Calculated results with some random noise added

* monoclinic ZrO2 (P21/c), F on O's site next to interstitial F: approximate HSE06 (remark: F_O–F_i(+2) can rearrange into a lower defect; F_O–F_i can rearrange into a lower defect; F_i(+1) can rearrange into a lower defect; F_i can rearrange into a lower defect) pair binding energy (F_O(+1) + F_i(+1) → F_O–F_i(+2)) -0.11 eV
* monoclinic HfO2 (P21/c), Zr substituting for Hf next to substitutional Ta on the Hf site: approximate HSE06 energy gain upon Ta_Hf(+1) + Zr_Hf(0) → Ta_Hf–Zr_Hf(+1) 0.05 eV
* diamond cubic Si, interstitial C next to interstitial N: approximate HSE06 binding energy, neutral complex from neutral partners 3.39 eV
* A-La2O3, N on the O site beside a F_O substitution: approximate HSE06 (remark: a level of F_O(0) may be missing) neutral complex dissociation energy 2.82 eV